{"compound": "rhombohedral Zr6VZn2CrSn2", "space_group": "R-3m", "method": "ML-DFT-r2SCAN", "reflectance (λ = 633 nm) [%]": 52.3}